Estimates from a network trained on simulations (not simulated directly)

Q: What does ML-r2SCAN+rVV10 give for Cu(111) on YF3(001) (β-YF3 structure) (remark: this method failed a lab check)?
A: The contact angle θ is 133 °.